Estimates for ideal, clean interfaces

Sr(111) on GeO2(0001) (quartz structure) was studied in ML-r2SCAN+rVV10 (remark: this method failed a lab check: a work of adhesion's change between two substrates), where its W_sep equals 1.4 J m⁻².
Within ML-r2SCAN+rVV10, P4/mmm MnIr(112) on Fm-3m LaMg3(100) is found to have a W_sep of 3.15 J m⁻².
P63/mmc Os(0001) on Cmc21 Mg2PN3(100) was studied in ML-r2SCAN+rVV10 (remark: this method failed a lab check: work of separation), where its W_sep equals 1.81 J m⁻².
Within ML-r2SCAN+rVV10, Pnma Cr3C2(100) on F-43m ZnS(110) (remark: this method failed a lab check: work of separation) is found to have a W_sep of 2.32 J m⁻².
Im-3m Mo(100) on Fm-3m GdSb(100) was studied in ML-r2SCAN+rVV10, where its W_sep equals 3.45 J m⁻².
Pm-3m Ti3AlC(100) on I4/mmm Bi2O2Te(103) was studied in ML-r2SCAN+rVV10 (remark: this method failed a lab check: work of separation), where its W_sep equals 2.52 J m⁻².
Ca(001) on top of Hf-terminated orthorhombic perovskite-type SrHfO3(010) was studied in ML-r2SCAN+rVV10 (remark: this method failed a lab check: a work of adhesion's change between two substrates), where its W_sep equals 1.08 J m⁻².
Cmmm Ta5B6(010) on F-43m YPtSb(110) was studied in ML-r2SCAN+rVV10 (remark: this method failed a lab check: work of separation), where its W_sep equals 3.04 J m⁻².